Surrogate-model predictions for materials that may not exist (not first-principles results).

Within ML-r2SCAN with HSE06 band edges, interstitial P in CdSiAs2 (I-42d) (in the growth that favours it most) (remark: further charges may be stable) is found to have a defect formation energy E^f for a mid-gap Fermi level of 2.88 eV.
The point defect Vac(Cd) in CsCdAs3O9 (Pnma) (in the growth that favours it most) was studied in ML-r2SCAN with HSE06 band edges (remark: further charges may be stable), where its defect formation energy E^f for a mid-gap Fermi level equals 3.33 eV.
Within ML-r2SCAN+rVV10 with HSE06 band edges, the point defect Mg(Cu) in copper aluminum tin selenide CuAlSnSe4 (I-4) (in the growth that favours it most) (remark: further charges may be stable) is found to have a defect formation energy E^f for a mid-gap Fermi level of 0.42 eV.
The point defect Mo(Nb) in NbSe2Cl2 (P-1) was studied in an ML model of the study of a defect (r2SCAN+rVV10, against HSE06's band edges) (remark: further charges may be stable), where its mid-gap defect formation energy in the most favourable chemical-potential limit equals 0.81 eV.